According to ML-r2SCAN+rVV10, Si₁₅Ge₁₃.₇P₂.₃B₂.₃O₆₆.₇ glass (remark: a learned potential made the glass) has a ΔEf of -2.37 eV/atom.
At the ML-r2SCAN+rVV10 level, amorphous Si13As9Te52Se26 (remark: a learned potential made the glass) shows a ΔEf of -0.04 eV/atom.
At the ML-r²SCAN level, iron-cobalt-boron glass (78 at.% Fe, 6 at.% Co and 16 at.% B) (remark: a learned potential made the glass) shows a ΔEf of 0.05 eV/atom.
According to ML-r2SCAN+rVV10, Zn₃₉.₅In₆.₇Si₁.₄O₅₂.₄ glass (remark: a learned potential made the glass) has a ΔEf of -1.64 eV/atom.
According to ML-r2SCAN+rVV10, amorphous As43In5Se52 (remark: a learned potential made the glass) has a ΔEf of -0.08 eV/atom.
According to ML-r²SCAN, iron-sodium-boron glass (48 at.% Fe, 35 at.% Na and 17 at.% B) (remark: a learned potential made the glass) has a ΔEf of 0.15 eV/atom.
According to ML-r2SCAN+rVV10, La₁₅Si₉.₅Hf₈Al₄O₆₃.₅ glass (remark: a learned potential made the glass) has a ΔEf of -3.54 eV/atom.
At the ML-r2SCAN+rVV10 level, amorphous Zr45Pd37Si18 oxide (remark: a learned potential made the glass) shows a ΔEf of -2.67 eV/atom.
According to ML-r2SCAN+rVV10, Hf₂₁.₃Ti₁₂O₆₆.₇ glass (remark: a learned potential made the glass) has a ΔEf of -3.59 eV/atom.
According to ML-r2SCAN+rVV10, amorphous Si69In31 oxide (remark: a learned potential made the glass) has a ΔEf of -2.59 eV/atom.
At the ML-r2SCAN+rVV10 level, amorphous La67Zr33 oxide (remark: a learned potential made the glass) shows a ΔEf of -3.72 eV/atom.
At the ML-r2SCAN+rVV10 level, Hf₁₄.₂La₁₂.₈Si₈.₅O₆₄.₅ glass (remark: a learned potential made the glass) shows a ΔEf of -3.59 eV/atom.
At the ML-r2SCAN+rVV10 level, Si₂₀.₈Y₁₅.₁O₆₄.₂ glass (remark: a learned potential made the glass) shows a ΔEf of -3.36 eV/atom.
At the ML-r2SCAN+rVV10 level, amorphous Si84Mg16 oxynitride with 50% N (remark: a learned potential made the glass) shows a ΔEf of -1.95 eV/atom.
According to ML-r2SCAN+rVV10, P₁₄.₈Zr₇.₄Ti₆.₅Hf₂.₂O₆₉.₁ glass (remark: a learned potential made the glass) has a ΔEf of -3.01 eV/atom.
According to ML-r2SCAN+rVV10, Zr₁₃.₇Y₁₁.₃Ti₁₀.₂O₆₄.₈ glass (remark: a learned potential made the glass) has a ΔEf of -3.66 eV/atom.